ML-r2SCAN+U predicts that Mg5Cd2NiO8 [P4/mmm] has a K_0 of 164 GPa.

ML-DFT-r2SCAN predicts that the (001) surface plane of aluminium orthoborate (AlBO3) [C2/c] has an E_surf of 1.31 J/m^2.

ML-DFT-r2SCAN gives CaTa2Al4SnO13(100) [P1] an E_surf of 1.01 J/m^2.

ML-DFT-r2SCAN gives amorphous W0.64Y0.23Al0.13 (remark: a learned potential made the glass) a mass density ρ_m of 12.09 g/cm^3.

ML-r2SCAN+rVV10 predicts that amorphous yttrium hafnium zirconium oxynitride (Hf/(Y+Hf+Zr) = 0.26, Zr/(Y+Hf+Zr) = 0.02, N/(N+O) = 0.44) (remark: a learned potential made the glass) has a mass density ρ_m of 6.28 g/cm^3.

ML-DFT-r2SCAN predicts that LaTiMnNbPd8 [Cmmm] has a plasma frequency of 3.12 eV.

ML-DFT-r2SCAN gives a-HfSiO4 covered by Cd3Al (remark: a learned potential made the glass; this method failed a lab check) a metal gate effective work function of 3.98 eV.

ML-DFT-HSE06 gives amorphous Ga0.03Ge0.07Sb0.07Se0.83 (remark: a learned potential made the glass) a predicted band gap excluding tail states of 1.97 eV.